Task: estimate the ML-r2SCAN result for monoclinic Ni₂Rh₄Zn (C2/m, no. 12).
Answer: reflectivity at 450 nm 70.4 %

Q: What does ML-r2SCAN give for orthorhombic La₃Zn₂Ga₆CuPt₃ (Pnma, no. 62)?
A: The reflectivity at 450 nm is 48.9 %.

Task: estimate the ML-r2SCAN result for rhombohedral BaRhAu₂ (R-3m, no. 166).
Answer: reflectivity at 450 nm 46.2 %

Task: estimate the ML-r2SCAN result for cubic Ga₃Rh₃Si₈ (F-43m, no. 216).
Answer: reflectivity at 450 nm 50.3 %

Q: What does ML-r2SCAN give for trigonal La₂Ho₃Sn₅Rh₁₀ (P-3m1, no. 164)?
A: The reflectivity at 450 nm is 45.4 %.

Task: estimate the ML-r2SCAN result for tetragonal MnFe₄CuSi₂ (P-4m2, no. 115).
Answer: reflectivity at 450 nm 49.7 %

Task: estimate the ML-r2SCAN result for rhombohedral YCdAg₄In₂ (R-3m, no. 166).
Answer: reflectivity at 450 nm 57.9 %

Q: What does ML-r2SCAN give for Cu3NbRh4 (P-6m2)?
A: The reflectivity at 450 nm is 61.3 %.

Q: What does ML-r2SCAN give for tetragonal CaIr₂InSn (P4/nmm, no. 129)?
A: The reflectivity at 450 nm is 52.8 %.

Q: What does ML-r2SCAN give for CuHgTe2 (I-42d)?
A: The reflectivity at 450 nm is 22.7 %.

Task: estimate the ML-r2SCAN result for tetragonal In₄Al₅Sn (P4/mmm, no. 123).
Answer: reflectivity at 450 nm 90.8 %

Task: estimate the ML-r2SCAN result for rhombohedral Na₂Zr₃Ga₁₂Sn₁₉ (R-3m, no. 166).
Answer: reflectivity at 450 nm 66.1 %

Task: estimate the ML-r2SCAN result for orthorhombic ScPt₂Al₄ (Pnma, no. 62).
Answer: reflectivity at 450 nm 46.6 %

Task: estimate the ML-r2SCAN result for cubic Co₆In₂C (Fm-3m, no. 225).
Answer: reflectivity at 450 nm 44.4 %

Q: What does ML-r2SCAN give for orthorhombic La₃Y₂Ge₃As₂ (Pnma, no. 62)?
A: The reflectivity at 450 nm is 40.4 %.

Task: estimate the ML-r2SCAN result for LuAl4Ga6Rh (I-4).
Answer: reflectivity at 450 nm 67.2 %

Task: estimate the ML-r2SCAN result for tetragonal Sc₅Al₂Sn (I4/mcm, no. 140).
Answer: reflectivity at 450 nm 40.9 %

Task: estimate the ML-r2SCAN result for orthorhombic YMnGa₂ (Cmcm, no. 63).
Answer: reflectivity at 450 nm 46.9 %

Q: What does ML-r2SCAN give for tetragonal Cr₃Ni₃Pd (I4/mmm, no. 139)?
A: The reflectivity at 450 nm is 58.9 %.

Q: What does ML-r2SCAN give for cubic ScZrPtMg (F-43m, no. 216)?
A: The reflectivity at 450 nm is 43.2 %.

Q: What does ML-r2SCAN give for monoclinic CaCo₂Cr₂ (C2/m, no. 12)?
A: The reflectivity at 450 nm is 51.4 %.

Task: estimate the ML-r2SCAN result for rhombohedral Mn₂Al₂Cu₃Pt₅ (R3, no. 146).
Answer: reflectivity at 450 nm 53.3 %

Q: What does ML-r2SCAN give for monoclinic Cu₃SiO₃ (P2₁, no. 4)?
A: The reflectivity at 450 nm is 20.7 %.

Q: What does ML-r2SCAN give for Ca3O2Zn3 (P-62m)?
A: The reflectivity at 450 nm is 42.7 %.